* amorphous Sr52Ca37Al11 oxide: ML-r2SCAN+rVV10 (remark: a learned potential made the glass) Young's modulus 60 GPa
* interface between WN and InGaP2 (110): ML-r2SCAN interface energy -0.97 J/m2
* wurtz-kesterite CZSiS, P incorporated on the Si sublattice: ML-r2SCAN with HSE06 band edges (remark: further charges may be stable) (+/0) defect level above the top of the valence band 1.74 eV
* monoclinic CaMn4O8 (P21/c): ML-HSE06 ΔEf -2.08 eV/atom